Machine-learning estimates, not calculations

[ML-predicted r2SCAN+rVV10] Ru₇B₃(10-10) (P6₃mc) on a RbBr(100) (Fm-3m) substrate (remark: this method failed a lab check: work of separation): work per unit area to separate the interface into two free surfaces = 0.8 J/m2